Surrogate-model predictions

With ML-r2SCAN+rVV10, we obtain for P42/mnm MgSb2O6(100) on F-43m ScPdSb(110) a separation work of 2.7 J/m².
With ML-r2SCAN+rVV10, we obtain for orthorhombic ScAlN2 (010) [wurtzite (10-10)] on top of orthorhombic Si2CN4 (100) a separation work of 2.2 J/m².